Estimated by a model fitted to DFT

- HfSiO4 (I41/amd), Ti migration by the interstitial mechanism, zircon-type, charge +1: ML-predicted r2SCAN migration barrier 0.47 eV